Machine-learning estimates, not calculations

Crystal & Method & Remark & Result \\
\hline
β′-NbRu (101)/cubic CdS (100) & estimated r2SCAN+rVV10 & this method failed a lab check: work of separation & work per unit area to separate the interface into two free surfaces 2.34 J m⁻² \\
β-Ta$_{2}$N (10-10)/Ruddlesden-Popper Ca$_{3}$Ti$_{2}$O$_{7}$ (110) & estimated r2SCAN+rVV10 & this method failed a lab check: work of separation & work per unit area to separate the interface into two free surfaces 2.47 J m⁻² \\
GaSe (0001) [P6$_{3}$/mmc]/rhombohedral Ge$_{4}$As$_{2}$Te$_{7}$ (0001) & estimated r2SCAN+rVV10 & - & work per unit area to separate the interface into two free surfaces 0.23 J m⁻² \\
trigonal BaMg$_{2}$Sb$_{2}$ (0001)/cubic ZrO$_{2}$ (111) & estimated r2SCAN+rVV10 & - & work per unit area to separate the interface into two free surfaces 0.79 J m⁻² \\
hexagonal Pt$_{2}$Si$_{3}$ (10-10)/L21 Co$_{2}$FeAl (110) & estimated r2SCAN+rVV10 & - & work per unit area to separate the interface into two free surfaces 3.25 J m⁻² \\
B2 YAg (100)/hexagonal NbSe$_{2}$ (0001) & estimated r2SCAN+rVV10 & - & work per unit area to separate the interface into two free surfaces 3.04 J m⁻² \\
C15 MgCu$_{2}$ (100)/hexagonal SrPd$_{5}$ (11-21) & estimated r2SCAN+rVV10 & - & work per unit area to separate the interface into two free surfaces 3.41 J m⁻² \\
monoclinic Sr$_{2}$Ru$_{3}$O$_{10}$ (100)/tetragonal BaO$_{2}$ (110) & estimated r2SCAN+rVV10 & this method failed a lab check: work of separation & work per unit area to separate the interface into two free surfaces 1.01 J m⁻² \\
hexagonal YB$_{2}$ (11-20)/cubic AgBr (100) & estimated r2SCAN+rVV10 & this method failed a lab check: work of separation & work per unit area to separate the interface into two free surfaces 1.77 J m⁻² \\
tetragonal Nb$_{3}$B$_{2}$ (111)/hexagonal Tc (0001) & estimated r2SCAN+rVV10 & - & work per unit area to separate the interface into two free surfaces 5 J m⁻² \\
TiAl(101) on KTaO3(110) (cubic perovskite structure) & estimated r2SCAN+rVV10 & this method failed a lab check: a work of adhesion's change between two substrates & reversible work per unit area to separate the interface into two free surfaces 1.62 J m⁻² \\
tetragonal WSi$_{2}$ (101)/rhombohedral As (0001) & estimated r2SCAN+rVV10 & - & work per unit area to separate the interface into two free surfaces 1.06 J m⁻² \\
tetragonal MnPd (001)/trigonal CaMg$_{2}$Sb$_{2}$ (0001) & estimated r2SCAN+rVV10 & this method failed a lab check: work of separation & work per unit area to separate the interface into two free surfaces 1.71 J m⁻² \\
tetragonal Hf$_{3}$Si$_{2}$ (110)/bcc W (110) & estimated r2SCAN+rVV10 & - & work per unit area to separate the interface into two free surfaces 5.3 J m⁻² \\
I4/mmm MoSi2(101) on R-3m CuRhO2(01-12) & estimated r2SCAN+rVV10 & this method failed a lab check: work of separation & work per unit area to separate the interface into two free surfaces 2.61 J m⁻² \\
perovskite Ti$_{3}$AlC (100)/cubic Ir (111) & estimated r2SCAN+rVV10 & - & work per unit area to separate the interface into two free surfaces 5.14 J m⁻² \\